Approximate values: calculated results with some random noise added.

If approximate r²SCAN is used for Cu as an interstitial at the interface of Si0.5Ge0.5 on Ge(001) (0.78×10¹⁴ per cm²) (remark: another sort of site lies lower; the alloy is an ordered stand-in), the resulting interfacial segregation energy (Ge bulk reference) is -0.37 eV.
When the P-on-As substitutional defect at the interface of In₀.₅Al₀.₅As on (001)-oriented In₀.₅Ga₀.₅As (1.44×10¹⁴ atoms/cm²) is treated with approximate r²SCAN, the energy of segregation to the interface from within In₀.₅Al₀.₅As is 0.02 eV.
Density functional theory with approximate HSE puts the interfacial segregation energy (Si bulk reference) for O as an interstitial at the interface of Si0.5Ge0.5 on Si(001) (1.69×10¹⁴ per cm²) (remark: the alloy is an ordered stand-in) at about -0.1 eV.
Note on an interstitial hydrogen atom at the interface of In₀.₅Al₀.₅P grown on (001)-oriented In₀.₅Ga₀.₅P (1.55×10¹⁴ atoms/cm²): energy of segregation to the interface from within In₀.₅Ga₀.₅P with approximate r²SCAN is about 0.00 eV.
